Machine-learning estimates, not calculations

compound & space group & case & method & remark & result \\
\hline
silicon (Si) & - & Zr interstitial migration, q = +1 & ML-r2SCAN meta-GGA & - & migration barrier 2.36 eV \\
θ-alumina & C2/m, monoclinic & $\mathrm{H_{i}}$-$\mathrm{Sr_{Al}}$ associate & ML-HSE06 hybrid DFT & shallow levels aren't counted & transition level above valence band (+1/0) 0.68 eV \\
bixbyite indium oxide & Ia-3, cubic & $\mathrm{W_{In}}$-$\mathrm{Hf_{In}}$ associate & ML-estimated HSE06 hybrid DFT & shallow levels aren't counted & transition level above valence band (+4/+3) 2.22 eV \\
anatase TiO2 & I41/amd & Ga on Ti's site next to Y on Ti's site & ML-HSE06 hybrid DFT & shallow levels aren't counted & transition level above valence band (0/-1) 1.18 eV \\
zinc oxide (ZnO) & - & $\mathrm{Zn_{O}}$-$\mathrm{N_{O}}$ associate & ML-HSE06 hybrid DFT & - & binding energy (positive if they attract) (N_O(0) + Zn_O(+3) → N_O–Zn_O(+3)) 2.3 eV \\
monoclinic HfO2 & P21/c & F on O's site next to K on Hf's site & estimated HSE06 hybrid DFT & - & binding energy (positive if they attract) (F_O(+1) + K_Hf(+1) → F_O–K_Hf(+2)) 0.43 eV \\
zinc-blende silicon carbide & - & substitutional vanadium on the Si site paired with substitutional Be on the C site & ML-HSE06 hybrid DFT & - & binding energy (positive if they attract) (Be_C(0) + vanadium_Si(+1) → Be_C–vanadium_Si(+1)) 1.19 eV \\
ZrO2 & P21/c & C migration by the interstitial mechanism, monoclinic, charge +2 & ML-predicted HSE06 hybrid DFT & - & migration barrier 1.3 eV \\
beta-gallium oxide & C2/m, monoclinic & $\mathrm{Zn_{Ga}}$-$\mathrm{K_{Ga}}$ associate & surrogate HSE06 hybrid DFT & shallow levels aren't counted & transition level above valence band (-1/-2) 1.87 eV \\
HZO (HfZrO$_{4}$) & Pc, monoclinic & $\mathrm{O_{i}}$-$\mathrm{S_{O}}$ associate, ordered alloy phase & ML-HSE06 hybrid DFT & - & binding energy (positive if they attract) (Fermi level at the host's own trapped hole's level) 1.24 eV \\
gallium phosphide (GaP) & - & $\mathrm{H_{i}}$-$\mathrm{Se_{P}}$ associate & surrogate HSE06 hybrid DFT & shallow levels aren't counted & transition level above valence band (+2/0) 0.66 eV \\
bulk 2H-molybdenum disulfide & - & Ca interstitial migration, q = +2 & ML-r2SCAN meta-GGA & - & migration barrier 1.37 eV \\
zinc telluride (ZnTe) & - & He interstitial migration, q = +2 & ML-predicted HSE06 hybrid DFT & - & migration barrier 0.88 eV \\
germanium (Ge) & - & $\mathrm{Te_{Ge}}$-$\mathrm{Ga_{Ge}}$ associate & ML-estimated HSE06 hybrid DFT & - & binding energy (positive if they attract) (Ga_Ge(-1) + Te_Ge(+2) → Ga_Ge–Te_Ge(+1)) 0.83 eV \\
β-silicon nitride & P6$_{3}$/m, hexagonal & $\mathrm{Nb_{Si}}$-$\mathrm{Mg_{Si}}$ associate & surrogate HSE06 hybrid DFT & shallow levels aren't counted & transition level above valence band (0/-1) 0.84 eV \\
diamond-cubic carbon & - & S interstitial migration, q = -2 & surrogate r2SCAN meta-GGA & - & migration barrier 3.44 eV \\
gallium nitride (GaN) & - & $\mathrm{La_{Ga}}$-$\mathrm{Cd_{Ga}}$ associate & ML-predicted HSE06 hybrid DFT & - & binding energy (positive if they attract) (Cd_Ga(0) + La_Ga(+1) → Cd_Ga–La_Ga(+1)) 0.25 eV \\
alpha-quartz silica & - & $\mathrm{O_{Si}}$-$\mathrm{Na_{Si}}$ associate & surrogate HSE06 hybrid DFT & - & binding energy (positive if they attract) (Na_Si(+1) + O_Si(+1) → Na_Si–O_Si(+2)) 1.92 eV \\
IGZO (InGaZnO$_{4}$) & P2/m, monoclinic & $\mathrm{Fe_{i}}$-$\mathrm{Ca_{In}}$ associate, ordered alloy phase & ML-estimated HSE06 hybrid DFT & - & binding energy (positive if they attract) (between neutral defects) 3.05 eV \\
gallium arsenide (GaAs) & - & $\mathrm{Mg_{Ga}}$-$\mathrm{Ga_{As}}$ associate & ML-estimated HSE06 hybrid DFT & - & binding energy (positive if they attract) (between neutral defects) 0.9 eV \\
wurtzite AlN & P63mc & interstitial Al next to interstitial Be & ML-HSE06 hybrid DFT & - & binding energy (positive if they attract) (between neutral defects) 1.37 eV \\
cadmium telluride (CdTe) & - & $\mathrm{P_{Te}}$-$\mathrm{Mn_{Cd}}$ associate & ML-estimated HSE06 hybrid DFT & - & binding energy (positive if they attract) (Fermi level at mid-gap) 0.17 eV \\
NiSi2 & Fm-3m & C migration by the vacancy mechanism, fluorite-type, on Ni's site, paired with a vacancy of Ni & surrogate r2SCAN meta-GGA & - & migration barrier 2.69 eV \\
hexagonal La2O3 & P-3m1 & Nb on La's site next to interstitial Cu & ML-HSE06 hybrid DFT & - & binding energy (positive if they attract) (between neutral defects) 0.87 eV \\